Compound & Space group & Method & Remark & Highest zone-center phonon frequency [cm⁻¹] \\
\hline
ZnAl$_{16}$Sn$_{7}$O$_{32}$ & #6 & ML-DFT (r2SCAN) & without LO-TO splitting & 953 \\
Ge$_{3}$RhSe$_{6}$ & #148 & ML-DFT (r2SCAN) & without LO-TO splitting & 305 \\
Cu$_{2}$P$_{2}$O$_{7}$ & #15 & ML-DFT (r2SCAN) & without LO-TO splitting & 1194 \\
NH4GaPO4F & P21/c & ML-r2SCAN+rVV10 & without LO-TO splitting & 3439 \\
RbBa2VO5 & I4/mcm & ML-DFT (r2SCAN) & without LO-TO splitting & 844 \\
Ca$_{2}$NbWO$_{6}$ & #14 & ML-r2SCAN+U & without LO-TO splitting & 750 \\
Li$_{2}$CdGeSe$_{2}$O$_{2}$ & #5 & ML-r2SCAN+rVV10 & without LO-TO splitting & 720 \\
CaBr$_{2}$ & #186 & ML-r2SCAN+rVV10 & without LO-TO splitting & 233 \\
BaMg$_{5}$Bi$_{4}$ & #164 & ML-r2SCAN+rVV10 & without LO-TO splitting & 238 \\
ZnGa$_{2}$Te$_{2}$S$_{2}$ & #1 & ML-r2SCAN+rVV10 & without LO-TO splitting & 334 \\
Sr$_{3}$ScAs$_{3}$ & #64 & ML-DFT (r2SCAN) & without LO-TO splitting & 302 \\
ordered Ba$_{0.5}$Sr$_{0.5}$ZnCdPbF$_{8}$ & #2 & ML-r2SCAN+rVV10 & without LO-TO splitting & 456 \\
La$_{4}$CrOS$_{6}$ & #19 & ML-r2SCAN+U & without LO-TO splitting & 416 \\
Ba3AuO4 & I4/mmm & ML-r2SCAN+rVV10 & without LO-TO splitting & 509 \\
BeLu2O5Sr & P-1 & ML-DFT (r2SCAN) & without LO-TO splitting & 858 \\
Pd$_{8}$RuSi$_{7}$ & #2 & ML-DFT (r2SCAN) & without LO-TO splitting & 394 \\
C$_{17}$H$_{17}$N$_{3}$O$_{4}$ & #1 & ML-r2SCAN+rVV10 & without LO-TO splitting & 3238 \\
LiInS$_{3}$ & #14 & ML-DFT (r2SCAN) & without LO-TO splitting & 470 \\
TlNdSe2 & R-3m & ML-r2SCAN+rVV10 & without LO-TO splitting & 163 \\
YFeSi & #129 & ML-DFT (r2SCAN) & without LO-TO splitting & 335 \\
GaNbO$_{4}$ & #109 & ML-DFT (r2SCAN) & without LO-TO splitting & 850 \\
Mn2P3O10 & P-1 & ML-hybrid DFT (HSE06) & without LO-TO splitting & 1262 \\
TcPtF$_{6}$ & #15 & ML-DFT (r2SCAN) & without LO-TO splitting & 617 \\
Ta$_{9}$V$_{2}$AgTe$_{4}$S$_{5}$ & #164 & ML-r2SCAN+rVV10 & without LO-TO splitting & 422 \\
Pr$_{2}$CoGaO$_{6}$ & #14 & ML-r2SCAN+U & without LO-TO splitting & 698 \\
BaSn7Ge8S24 & P-1 & ML-r2SCAN+rVV10 & without LO-TO splitting & 411 \\
BaCu$_{4}$S$_{2}$O$_{2}$ & #1 & ML-r2SCANh & without LO-TO splitting & 584 \\
K$_{6}$CaSe$_{4}$ & #186 & ML-r2SCAN+rVV10 & without LO-TO splitting & 212 \\
K$_{9}$Gd$_{8}$V$_{12}$O$_{46}$ & #1 & ML-DFT (r2SCAN) & without LO-TO splitting & 973 \\
Ca$_{2}$K$_{3}$RuO$_{6}$ & #12 & ML-DFT (r2SCAN) & without LO-TO splitting & 599 \\
La3Mo3I2ClO12 & P21/c & ML-DFT (r2SCAN) & without LO-TO splitting & 950 \\
In$_{2}$NiMg$_{6}$ & #58 & ML-r2SCAN+U & without LO-TO splitting & 295 \\